Surrogate-model predictions

{"formula": "I41/a BaAu2O4(101) on Pnnm RuSb2(010)", "xc": "ML-r2SCAN+rVV10", "interfacial work of separation [J m-2]": 1.5}